Surrogate-model predictions

Si2N2O (Cmc21, no. 36), Si–Li defect pair (Si(O)–Li(i)) | estimated HSE06 | binding energy Eb for Fermi level at the valence band maximum (energy cost of separating the pair): -1.02 eV
monoclinic HfO2 (P21/c, no. 14), Sc–N defect pair (Sc(Hf)–N(i)) | surrogate HSE06 | binding energy Eb for Fermi level at the conduction band minimum (energy cost of separating the pair): -0.44 eV
ZrSiO4 (I41/amd, no. 141), La–Cu defect pair (La(Si)–Cu(i)) | ML-estimated HSE06 | binding energy Eb for (La(Si)–Cu(i))^0 from La(Si)^-1 + Cu(i)^+1 (energy cost of separating the pair): 0.8 eV
CaF2 (Fm-3m, no. 225), Nb–Y defect pair (Nb(Ca)–Y(Ca)) | ML-HSE06 | binding energy Eb for (Nb(Ca)–Y(Ca))^+1 from Nb(Ca)^0 + Y(Ca)^+1 (energy cost of separating the pair): 0.25 eV
monoclinic ZrO2, P–Cr defect pair (P(O)–Cr(i)) | ML-estimated HSE06 | binding energy Eb for Fermi level in the middle of the gap (energy cost of separating the pair): 1.39 eV
diamond-cubic Ge (Fd-3m), O on Ge's site next to Sb on Ge's site | surrogate HSE06 | binding energy Eb for (O(Ge)–Sb(Ge))^+1 from O(Ge)^0 + Sb(Ge)^+1 (energy cost of separating the pair): 1.02 eV
quartz (SiO2) (P3221, no. 154), As–Sc defect pair (As(Si)–Sc(Si)) | estimated HSE06 | binding energy Eb for Fermi level in the middle of the gap (energy cost of separating the pair): 1.41 eV
AlN, C–Na defect pair (C(Al)–Na(Al)) | ML-predicted HSE06 | binding energy Eb for (C(Al)–Na(Al))^-3 from C(Al)^-1 + Na(Al)^-2 (energy cost of separating the pair): -0.02 eV